Surrogate-model predictions

At the ML-estimated HSE06 level, one Cd atom in place of a host Si atom immediately neighbouring one C atom in place of a host O atom in low quartz (SiO2) shows a binding energy with the Fermi level at mid-gap of 2.12 eV. At the surrogate HSE06 level, the first-neighbour pair formed by F occupying one O site and one B atom in place of a host Hf atom in monoclinic HfO2 shows a binding energy (positive if they attract) (B_Hf(-3) + F_O(+1) → B_Hf–F_O(-2)) of 1.42 eV. At the surrogate HSE06 level, Si on C's site next to a vacancy of C in 4H-SiC (P63mc) shows a binding energy of the neutral pair of 1.21 eV. According to estimated HSE06, a single Fe atom replacing Al immediately neighbouring a vacancy left by a missing Al atom in theta-Al2O3 has an energy released by the reaction Fe_Al(0) + v_Al(+1) → Fe_Al–v_Al(+1) of 0.31 eV. According to surrogate HSE06, Sn substituting for In and Be occupying one In site on neighbouring sites in bixbyite In2O3 (Ia-3) has a Fermi-level-dependent binding energy at the host's own trapped hole's level of -0.59 eV. At the ML-HSE06 level, a vacancy left by a missing Zr atom as a nearest neighbour of La substituting for Zr in monoclinic ZrO2 shows a binding energy of the pair in charge state -1 of 0.88 eV. At the estimated HSE06 level, P on O's site next to Y on Ga's site in monoclinic Ga2O3 shows a binding energy in the neutral charge state of -0.31 eV. According to ML-estimated HSE06, the H_i defect paired with a single C interstitial at nearest-neighbour distance in wurtzite GaN (P63mc) has a binding energy of the pair in charge state -1 of 1.94 eV.